# A fitted model's guesses for materials that may not exist (not simulated directly)

crystal & space group & case & method & result \\
\hline
Cs2MnC2O6 & C2/m, monoclinic & - & ML-r2SCAN shifted to the HSE06 gap & absorption threshold for vertical transitions at α = 1 μm⁻¹ 5.70 eV \\
NaClO4 & Pnma & - & ML-r2SCAN+SOC & k-linear conduction-band spin-splitting coefficient 0.0000 eV Å \\
BaP2O6 & C2/c & at 300 K & ML-r2SCAN+U & lattice thermal diffusivity αL 1.15 mm²/s \\
Ca2CoI5 (calcium cobalt iodide) & P4/nmm, tetragonal & - & ML-r2SCAN shifted to the HSE06 gap & estimated blueshift of the absorption onset from the bandgap 0.185 eV \\
Zr4AlP (zirconium aluminum phosphide) & P4/mcc, tetragonal & - & ML-r2SCAN & real part of the relative permittivity at 633 nm 0.7 \\
AlTi4P5 & P2/m & - & ML-r2SCAN & mass density 3.95 g/cm^3 \\
Sr2PtGe (strontium platinum germanide) & P21/m, monoclinic & - & ML-r2SCAN+rVV10 & maximum plasma frequency 2.67 eV \\
Nb-V-Mn-Al compound NbV3Mn4Al4 & P-3m1, trigonal & - & ML-PBEsol & site magnetic moment (max.) 1.28 Bohr magnetons \\